{"formula": "F-43m CdTe(100) covered by Pm-3m AuZn(110)", "xc": "ML-r2SCAN+rVV10 with HSE06 band edges", "remark": "this method failed a lab check", "n-type barrier height [eV]": 0.54}
{"formula": "interface of KTaO3 with Ba0.5Sr0.5Zr0.75Hf0.25O3 grown on Ba0.5Pb0.5HfO3(001)", "xc": "an ML model of a dielectric-dependent hybrid+SOC", "remark": "this method failed a lab check", "band offset CBM(second layer) − CBM(first layer) [eV]": 1.69}
{"formula": "intermetallic NdNi2Ga2", "sg": "Pc", "xc": "ML-r²SCAN", "shear modulus [GPa]": 35.2}
{"formula": "Sn(100)–spinel-type MgAl2O4(001) interface", "xc": "ML-r2SCAN+rVV10 with HSE06 band edges", "n-type barrier height [eV]": 3.40}
{"formula": "interface of GaAs with Al0.6875Ga0.3125As0.9375P0.0625 grown on ZnSe(110)", "xc": "ML-HSE06+SOC", "remark": "this method failed a lab check", "band offset VBM(first layer) − VBM(second layer) [eV]": 0.42}
{"formula": "Na3N", "sg": "P63/mmc", "case": "(10-11) surface, from the bulk band edges", "xc": "ML-HSE06", "IP [eV]": 2.64}
{"formula": "Ti(0001)–rock salt-type SrO(110) interface", "xc": "ML-r2SCAN+rVV10 with HSE06 band edges", "n-type barrier height [eV]": 0.53}
{"formula": "Ca2InTaO6 (calcium indium tantalum oxide)", "sg": "C2/m", "case": "(11-2) surface", "xc": "an ML model of the study of adsorption in HSE06 (starting from r2SCAN+rVV10's structures)", "adsorption energy E_ads of H at the HSE06 level [eV]": -0.26}
{"formula": "Sc4AlC2Bi", "sg": "P-6m2", "xc": "ML-r²SCAN", "E_form [eV per atom]": -0.66}
{"formula": "P4mm BaTiO3(100) covered by P3121 B2O3(01-11)", "xc": "ML-r2SCAN+rVV10 with HSE06 band edges", "band offset VBM(film) − VBM(substrate) [eV]": -1.22}
{"formula": "Sc4Ge4NO2F27", "sg": "P1", "case": "(011) surface, from the bulk band edges", "xc": "ML-r2SCAN+rVV10", "IP [eV]": 9.73}
{"formula": "LiTaO2 (lithium tantalum oxide)", "sg": "P212121", "xc": "ML-r2SCAN+rVV10, quasi-harmonic to first order", "r²SCAN orientation-averaged coefficient of linear thermal expansion at 300 K [10⁻⁶/K]": 9.5}
{"formula": "intermetallic Nb2CoOsAl2(101) surface", "sg": "I-42d", "xc": "ML-r²SCAN", "surface formation energy [J/m²]": 2.56}
{"formula": "CoPd2GeAg", "sg": "I4mm", "xc": "ML-r²SCAN", "shear modulus [GPa]": 43.0}
{"formula": "InTiN2 (indium titanium nitride)", "sg": "P4/nmm", "xc": "ML-r²SCAN", "estimated energy gap [eV]": 0.00}
{"formula": "Fm-3m NaCl(100) covered by Fm-3m PrH2(111), coincidence cell 3", "xc": "ML-r2SCAN+rVV10 with HSE06 band edges", "remark": "this method failed a lab check; 4f levels left out", "n-type barrier height [eV]": 1.24}
{"formula": "Ru(0001) on Ti-ended Ti2GaC(0001) (211 MAX structure)", "xc": "ML-r2SCAN+rVV10", "remark": "this method failed a lab check", "W_sep [J/m²]": 5.82}
{"formula": "interface of β-(In0.125Ga0.875)2O3 with β-AlIn0.5Ga0.5O3 grown on β-Al0.75Ga1.25O3(001)", "xc": "an ML model of a dielectric-dependent hybrid+SOC", "remark": "this method failed a lab check", "band offset VBM(first layer) − VBM(second layer) [eV]": -0.05}
{"formula": "aluminum yttrium silicon oxynitride glass (Al0.38Y0.34Si0.28O1.34N0.2)", "xc": "ML-r2SCAN+rVV10", "remark": "a learned potential made the glass", "Young's modulus [GPa]": 118}
{"formula": "hexagonal close-packed Mo", "case": "isolated Mn solute atom", "xc": "ML-r²SCAN", "ΔH_sol (elemental solute reference) [eV]": 0.28}
{"formula": "Pnma PbBr2(100) covered by Pm-3m LaAlO3(110), coincidence cell 2", "xc": "ML-r2SCAN+rVV10 with HSE06 band edges", "band offset VBM(film) − VBM(substrate) [eV]": -0.31}
{"formula": "SrBa2TeO6", "sg": "Fm-3m", "case": "P_O defect", "xc": "ML-DD-RSH-CAM", "remark": "further charges may be stable", "donor level (+1/0) above E_v [eV]": 3.90}
{"formula": "Pnma Sr3GeO(100)/P63/mmc WSe2(0001) interface", "xc": "ML-r2SCAN+rVV10", "remark": "this method failed a lab check", "W_sep [J/m²]": 0.61}
{"formula": "film of a-Zn0.6Hf0.4O1.02N0.25 on 4H-SiC", "xc": "ML-r2SCAN with hybrid band edges", "remark": "a learned potential made the glass; this method failed a lab check", "conduction band offset (CBO, the insulator minus the semiconductor) [eV]": -0.67}
{"formula": "interface of SiGe (Ge fraction 0.96875) with SiGe (Ge fraction 0.90625) grown on GaP(001)", "xc": "ML-HSE06+SOC", "remark": "this method failed a lab check", "band offset VBM(first layer) − VBM(second layer) [eV]": 0.06}
{"formula": "C18H20N4FeO6", "sg": "P-1", "xc": "ML-r2SCAN+rVV10", "effective mass of electrons [m₀]": 5.3}
{"formula": "intermetallic Sr8Ta6Sn5Pt2", "sg": "Cc", "xc": "ML-r²SCAN", "Drude plasma frequency [eV]": 1.26}
{"formula": "Mg3AlHSe4", "sg": "I4/mcm", "xc": "ML-r²SCAN", "estimated energy gap [eV]": 2.85}
{"formula": "Ti5Ge2C3", "sg": "R-3m", "xc": "ML-PBEsol", "electron-phonon resistivity at 300 K [uOhm cm]": 15.5}
{"formula": "F-43m NbRuSb(100) on Pmc21 AlGaN2(010) [wurtzite (10-10)]", "xc": "ML-r2SCAN+rVV10 with HSE06 band edges", "band offset VBM(film) − VBM(substrate) [eV]": 1.90}
{"formula": "TaSi2 (tantalum silicide)", "sg": "P6222", "case": "interstitial Si diffusion, path: the easiest", "xc": "ML-r2SCAN on a learned potential's paths", "activation energy for migration [eV]": 0.52}
{"formula": "R-3 La4Ti3O12(10-14) on I4/mmm Ba2HfS4(110)", "xc": "ML-r2SCAN+rVV10", "remark": "this method failed a lab check", "W_sep [J/m²]": 1.15}